Crystal & Space group & Case & Theory & Remark & Result \\
\hline
amorphous Sb15Ge3Te78Se4 & - & - & ML-r²SCAN+rVV10 & a learned potential made the glass & Young's modulus 20.1 GPa \\
Li2Sc4CdGeS14 & P-1 & - & ML-r2SCAN & - & predicted band gap 1.80 eV \\
TaW₄Pd₅ & P4/mmm & - & ML-r2SCAN & - & formation energy -0.06 eV/atom \\
Pt alloyed with I (T = 800 K) & - & - & ML-r2SCAN & - & free energy of segregation to grain boundaries -0.98 eV \\
zircon-type HfSiO₄ (100) contacted by orthorhombic NiSi (011) & - & - & ML-r²SCAN+rVV10 with HSE06 band edges & this method failed a lab check & electron barrier 2.22 eV \\
VPd₃ & I4/mmm & single V ↔ Pd site swap, charge: 0 & ML-r2SCAN & - & energy to exchange two nearby atoms 0.76 eV \\
Pt₃In deposited on CdZnTe₂ (001) & - & - & ML-r2SCAN & - & interface energy 0.65 J/m² \\
Li₄MnW₃O₁₂ & P2 & - & ML-r²SCAN+U & - & hole mass 13.1 m_e \\
NiTl & P6₃/mmc & (20-21) surface plane & ML-r2SCAN & - & work function 3.95 eV \\
In₂UMoO₈ & Cmmm & (021) surface plane & ML-r²SCAN+U+rVV10 & - & ionization potential 5.56 eV \\
Cr₂NiP₃ & C2/m & (001) surface plane & ML-r2SCAN & - & surface energy 1.41 J/m2 \\
ZnBiNbO₆ & P-31c & neutral missing niobium atom, under niobium-rich conditions & ML-r2SCAN & - & formation energy 13.47 eV \\
CdMnGa₄S₈ & P-4 & - & ML-r²SCAN+rVV10 & - & electron effective mass 0.40 m_e \\
barium zirconium trisulfide & Pnma & - & ML-HSEsol & - & predicted band gap 1.69 eV \\
FeTe2 & Pnnm & Sb on Te's site, in the growth that favours it most & ML-r²SCAN with HSE06 band edges & further charges may be stable & formation energy with Fermi level in mid gap 0.38 eV \\
hafnium pentatelluride & Cm & - & ML-r²SCAN+rVV10 & without LO-TO splitting & highest zone-center phonon 193 cm-1 \\
ordered Hg₀.₈Zn₀.₂S & R3m & (11-20) surface plane & ML-r²SCAN+rVV10 & - & ionization potential 5.77 eV \\
InSb/GaAs0.5P0.5 on InAs(001) & - & - & ML-HSE06+SOC & this method failed a lab check & electron barrier from the first layer into the second -0.33 eV \\
Rb₃Pb₂US₆ & C2/m & (31-1) surface plane & ML-r²SCAN+rVV10 & - & surface energy 0.38 J/m2 \\
SrZrO₃/PbZr₀.₅Ti₀.₅O₃ heterostructure, strained to Ba₀.₅Ca₀.₅Hf₀.₂₅Sn₀.₇₅O₃ (001) & - & - & an ML model of a dielectric-dependent hybrid+SOC & this method failed a lab check & hole barrier from the first layer into the second -1.41 eV \\
Zn₃Ga₅ & P4/mmm & (100) surface plane & ML-r2SCAN & - & work function 4.22 eV \\
FrCoF₃ & Pm-3m & - & ML-r²SCAN+U and HSE06 & - & static dielectric constant 7.4 \\
Y₂HgS₄ & Pnma & (001) surface plane, from the bulk band edges & ML-HSE06 & - & ionization potential 6.84 eV \\
caesium selenide & P2₁/c & (11-1) surface plane & ML-r2SCAN & - & surface energy 0.17 J/m2 \\
ordered TiAl₁.₇₅Ga₀.₂₅N₂O₂ & P-1 & - & ML-r²SCAN+rVV10 & - & predicted band gap 1.74 eV \\
CaNb2O4 & Pbcm & (001) surface & ML-r2SCAN & - & ionization potential 2.55 eV \\
CoNi10GeO13 & Cc & - & ML-r²SCAN+U & - & predicted band gap 2.42 eV \\
LaAl₀.₂₅Y₀.₇₅O₃/BaSnO₃ heterostructure, strained to PbSnO₃ (001) & - & - & an ML model of a dielectric-dependent hybrid+SOC & this method failed a lab check & electron barrier from the first layer into the second -3.96 eV \\
amorphous Se₄₃S₃₂As₁₆Ge₉ & - & - & ML-r²SCAN+rVV10 & a learned potential made the glass & formation energy -0.04 eV/atom \\
Cu11Si2Ni15 & I4/m & - & ML-r2SCAN & - & plasma frequency 4.03 eV \\
Pd (001) in contact with B-terminated aluminium diboride-structured AlB₂ (0001) & - & - & ML-r²SCAN+rVV10 & this method failed a lab check & work of separation 4.31 J/m² \\
TiO₂ (112) [I4₁/amd]/cubic V₃Sb (100), fit 4 & - & - & ML-r²SCAN+rVV10 & this method failed a lab check & work of separation 2.40 J/m² \\